Machine-learning estimates, not calculations

{"compound": "ZrSiO4", "space_group": "I41/amd", "system": "S migration by the interstitial mechanism, zircon-type, charge +2", "method": "ML-predicted r²SCAN", "migration barrier [eV]": 1.43}
{"compound": "cubic SiC", "space_group": "F-43m", "system": "Sn(i) diffusion, 3C, singly positive", "method": "ML-HSE06", "migration barrier [eV]": 3.34}
{"compound": "AlAs", "system": "As-vacancy-assisted migration of As-site P, singly negative", "method": "ML-r²SCAN", "migration barrier [eV]": 2.52}
{"compound": "MgO", "system": "Na(i) diffusion, singly positive", "method": "ML-estimated HSE06", "migration barrier [eV]": 1.04}
{"compound": "TiO2", "space_group": "I41/amd", "system": "Fe migration by the interstitial mechanism, anatase, charge +2", "method": "ML-estimated r²SCAN", "migration barrier [eV]": 0.8}
{"compound": "cubic In2O3", "space_group": "Ia-3", "system": "In-vacancy-assisted migration of In-site W, bixbyite, doubly negative", "method": "ML-estimated r²SCAN", "migration barrier [eV]": 2.92}
{"compound": "SiGe", "space_group": "F-43m", "system": "Ta migration by the interstitial mechanism, ordered zinc-blende, charge +4", "method": "surrogate r²SCAN", "migration barrier [eV]": 1.97}
{"compound": "Mo", "system": "Mo-vacancy-assisted migration of Mo-site Te", "method": "ML-r²SCAN", "migration barrier [eV]": 1.79}
{"compound": "cubic ZnS", "space_group": "F-43m", "system": "Zn-vacancy-assisted migration of Zn-site Cu, zinc-blende, singly negative", "method": "estimated r²SCAN", "migration barrier [eV]": 1.37}
{"compound": "SnO2", "space_group": "P42/mnm", "system": "Ge migration by the interstitial mechanism, rutile, charge +2", "method": "ML-estimated HSE06", "migration barrier [eV]": 1.11}
{"compound": "SrTiO3", "space_group": "I4/mcm", "system": "P migration by the interstitial mechanism, tetragonal, charge +1", "method": "estimated r²SCAN", "migration barrier [eV]": 1.11}
{"compound": "trigonal SiO2", "space_group": "P3_221", "system": "C(i) diffusion, α-quartz, doubly positive", "method": "ML-predicted r²SCAN", "migration barrier [eV]": 1.62}
{"compound": "monoclinic Al2O3", "space_group": "C2/m", "system": "Se(i) diffusion, θ-phase, net charge 0", "method": "ML-estimated r²SCAN", "migration barrier [eV]": 0.21}
{"compound": "GaAs", "system": "Al(i) diffusion, singly negative", "method": "surrogate HSE06", "migration barrier [eV]": 1.16}
{"compound": "orthorhombic YF3", "space_group": "Pnma", "system": "S(i) diffusion, orthorhombic, doubly positive", "method": "surrogate HSE06", "migration barrier [eV]": 1.2}
{"compound": "tetragonal ordered In0.5Ga0.5As", "space_group": "P-4m2", "system": "Cr(i) diffusion, ordered zinc-blende, doubly positive", "method": "estimated HSE06", "migration barrier [eV]": 0.64}
{"compound": "GeO2", "space_group": "P42/mnm", "system": "Br migration by the interstitial mechanism, rutile, charge -1", "method": "ML-predicted r²SCAN", "migration barrier [eV]": 0.4}
{"compound": "cubic Y2O3", "space_group": "Ia-3", "system": "S(i) diffusion, bixbyite, net charge 0", "method": "ML-r²SCAN", "migration barrier [eV]": 1.25}
{"compound": "tetragonal HfSiO4", "space_group": "I4_1/amd", "system": "N(i) diffusion, zircon-type, singly negative", "method": "ML-predicted r²SCAN", "migration barrier [eV]": 1.14}
{"compound": "Si", "space_group": "Fd-3m", "system": "W migration by the interstitial mechanism, diamond-cubic, charge 0", "method": "surrogate r²SCAN", "migration barrier [eV]": 1.97}
{"compound": "GaN", "system": "Si(i) diffusion, net charge 0", "method": "surrogate r²SCAN", "migration barrier [eV]": 1.19}
{"compound": "ZrN", "space_group": "Fm-3m", "system": "As migration by the vacancy mechanism, rock-salt, on N's site, paired with a vacancy of N", "method": "ML-r²SCAN", "migration barrier [eV]": 3.97}
{"compound": "AlN", "space_group": "P63mc", "system": "Li migration by the vacancy mechanism, wurtzite, on Al's site, paired with a vacancy of Al, charge -5", "method": "estimated r²SCAN", "migration barrier [eV]": 2.12}
{"compound": "tetragonal SnO", "space_group": "P4/nmm", "system": "C(i) diffusion, tetragonal, net charge 0", "method": "ML-r²SCAN", "migration barrier [eV]": 1.3}